Pd5B2/AlGaN2(10-10) Schottky junction by ML-r²SCAN -> energy per unit interface area 1.52 J m⁻²
BiTi on amorphous zirconia by ML-r²SCAN (remark: a learned potential made the glass; this method failed a lab check) -> Φm,eff 3.83 eV
BaZn2Si2O7 (Cmcm), K on Ba's site by ML-DD-RSH-CAM (remark: further charges may be stable) -> ε(1−/0) − Ev 2.12 eV
film of indium antimonide (111)A on yttrium niobate (010) by ML-r2SCAN+rVV10 (remark: this method failed a lab check) -> W_sep 0.40 J m⁻²